Estimates, from a fitted model

# ML-estimated optical dielectric constant; ML-estimated modulus of rigidity [GPa]; ML-estimated highest phonon frequency [cm⁻¹]; ML-estimated bulk modulus [gigapascals]; ML-estimated thermal conductivity [W/m·K]
terbium iron selenide TbFeSe3 | 11.5 29.3 245 66 1.3
cadmium mercury sulfide Cd0.1Hg0.9S | 7.8 14.8 324 49.0 0.69
sodium dysprosium bromide NaDyBr4 | 3.08 7.5 200 16.5 0.74
manganese nickel lead fluoride MnNi2Pb2F14 | 2.85 22.8 593 33.2 1.3
iron arsenide FeAs3 | 25.1 91 343 116 6.1
La4O17S2Sc2Ti | 3.64 44.1 1097 105 2.1
potassium gallium sulfide KGaS2 | 4.07 14.3 394 31.5 2.8
Li4Cr4Fe2PbO12 | 5.4 75 671 148 3.1
potassium sodium bromide K0.9Na0.1Br | 2.36 7.9 144 15.7 1.9
barium mercury iron sulfide Ba2Hg2Fe12S22 | 9.0 21.5 422 45.6 2.3
lithium potassium chloride Li0.98K0.02Cl (space group Fm-3m) | 2.75 20.6 216 33.5 3.2
cesium gallium iron sulfide Cs4Ga4Fe4S13 | 4.54 13.2 426 25.1 1.4
KFe(WO4)2 | 3.57 22.9 1001 41.0 2.6
sodium lithium zirconium oxide Na4Li2ZrO5 | 2.95 43.8 659 68 2.4
Zn2In2TeSe4 | 7.0 19.4 240 39.6 1.7
ytterbium cerium titanium oxide Yb6CeTi8O27 | 4.81 92 797 198 2.5